ML-r2SCAN gives the germanium–silicon anti-site defect pair in ordered SmTiGe0.5Si0.5 (P4mm) (charge: 0) a ΔE for site exchange of a nearby atom pair of 0.1 eV. ML-RPBE predicts that the (001) surface of Mg3Sc4Si4 (Immm) has an E_ads(N) from RPBE of -1.2 eV. ML-r2SCAN+U and HSE06 gives NiPtTeO6 (P4_2nm) an εs of 10. ML-r2SCAN predicts that CsNaAm2O6 (P4/mmm) has a shear modulus of 55 GPa. ML-HSE06 predicts that a sulfur-on-arsenic antisite (SAs) in CdAlAsS (R3m) (remark: further charges may be stable) has a trap level Et − Ev (0/+) of 2.1 eV. ML-r2SCAN+rVV10 predicts that Ba6Sr2Ca9Cd3O28 (I4/mmm) has an estimated energy band gap of 2.2 eV. ML-r2SCAN predicts that Pd2Au5In (P4mm) has a Drude plasma frequency of 6.3 eV. ML-r2SCAN gives the aluminum–vanadium anti-site defect pair in Al3V5Fe6Co2 (P2_1/m) (charge: 0) a ΔE for site exchange of a nearby atom pair of -0.1 eV.